Estimates, from a fitted model

# ML-estimated band gap [eV]
CrCl$_{2.82}$Br$_{0.18}$: 2.07
SrCl0.75I1.25: 5.81
B$_{0.94}$Ga$_{0.06}$: 1.88
Mn$_{2}$Sn$_{2}$Sb$_{2}$Se [P6$_{3}$/mmc]: 0.32
K$_{2}$BaSe$_{2}$O$_{8}$: 5.03
zirconium tin sulfide Zr$_{0.85}$Sn$_{0.15}$S$_{3}$: 1.83
Sm$_{0.995}$Ce$_{0.005}$PO$_{4}$: 8.04
SrZnSiSe$_{4}$: 3.21
Ge$_{2}$H$_{6}$S: 5.05
lanthanum iron yttrium sulfide La$_{3}$FeYS$_{7}$ [P6$_{3}$]: 1.32
Ge$_{0.5}$Sn$_{0.5}$S [Pnma]: 1.38
Sm(InS2)3: 1.11
Na$_{8}$Si$_{2}$B$_{2}$S$_{11}$: 3.51
Bi$_{1.68}$Sb$_{0.32}$Te$_{2}$S: 0.26
Al0.64Y0.36N: 4.08
In$_{2}$S$_{2.9}$O$_{0.1}$: 2.11
Si$_{0.99}$Y$_{0.01}$O$_{2}$: 8.73
PS$_{3}$: 2.88
magnesium cadmium selenide Mg$_{0.5}$Cd$_{0.5}$Se: 2.80
Zn0.99Pb0.01Se: 2.64
NdFeGe$_{2}$O$_{7}$: 2.56
GeIn$_{4}$Te$_{7}$: 0.95
KSc(TeO$_{3}$)$_{2}$: 4.06
lanthanum aluminum sulfide La$_{1.9}$Al$_{0.1}$S$_{3}$: 2.81